A machine-learned model estimated all of the following values to approximate the stated functional; they are not calculations or measurements. Some random noise has been added.

Entry for Nb on Si's site next to interstitial H in diamond cubic Si (Fd-3m): surrogate HSE06 binding energy of the complex for neutral defects (positive = bound) = about 1.5 eV.
Modelling the Nb₃Ga/Si(111) heterointerface hosting Na at an interstitial site (remark: an idealized interface) with surrogate r2SCAN, one finds that the segregation energy (final minus initial energy as the dopant leaves the semiconductor interior for the best interface site) is about -1.6 eV.
Going by surrogate HSE06, the binding energy (positive if they attract) (between neutral defects) for P on N's site next to interstitial Cr in wurtzite GaN (P63mc) should be 1.2 eV.
Surrogate HSE06 puts the trapping energy (energy released when the neutral cluster binds one more neutral interstitial) for a single Zn3V defect in Si-I after capturing an interstitial Cu atom at 2.3 eV.
Density functional theory with surrogate HSE06 puts the overall cluster binding energy (all species neutral, positive when more stable than the fully separated parts) for a vacancy whose nearest neighbours include one Be and three Sn in diamond-cubic Ge (Fd-3m) at 2.51 eV.
For the dopant-decorated vacancy Ge3ZnV in Si (remark: all defects neutral), we find the surrogate HSE06 cumulative binding energy to be about 3.08 eV.
Result for interstitial N complexed with interstitial C in wurtzite BeO, surrogate HSE06 level, binding energy (positive if they attract) (between neutral defects): 3.6 eV.
In this work, the binding energy of the complex for neutral defects (positive = bound) for the lithium–nitrogen complex (Liᵢ–Nᵢ) in diamond-cubic Ge at the surrogate HSE06 level is 1.78 eV.
Surrogate r2SCAN solute segregation energy (energy with the dopant at its preferred interface site less that with it in the semiconductor) for interstitial Cu at the junction of Pb and Si(110) (remark: an idealized interface): -1.60 eV.
If you need the relaxed adhesion energy (work per area to split the interface, minimized over which surface keeps the impurity) for TiAl(101) on Ti-terminated Ti₅Si₃(101̄1) with 10.7 F atoms per square nanometre between them (remark: not checked against measurements), surrogate r2SCAN gives about 1.0 J m⁻².
Q: What is the surrogate r2SCAN bulk-to-interface segregation energy for Pd at an interstitial site at an interface site in the amorphous HfO₂/Si₃Ge(001) stack (remark: an idealized interface; a learned potential made the glass)? A: -0.69 eV.
The predicted association energy (neutral defects, energy cost of separating the pair) for a pair made of an As substitutional and a Fe substitutional (As$_\text{Ge}$–Fe$_\text{Ge}$) in diamond-cubic germanium (Fd$\bar{3}$m), using surrogate HSE06, is 1.77 eV.
Within the surrogate r2SCAN+rVV10 approximation, the interfacial work of separation (both surfaces relaxed, impurity retained by the one that binds it more strongly) for an overlayer of Pd(111) on Mo₂C(101) with a sheet density of 3.5e14 O atoms per cm² at the buried interface (remark: this method has passed no lab check, and failed one on pairs that react) takes the value about 2.7 J m⁻².
